Surrogate-model predictions for real and hypothetical materials (not first-principles results):

Compound; Functional; Remark; Conduction band offset (Be0.9Ba0.1O0.86N0.1 relative to GaN) [eV]
amorphous Be0.9Ba0.1O0.86N0.1 on GaN; ML-r2SCAN with hybrid band edges; "a learned potential made the glass; this method failed a lab check"; 2.47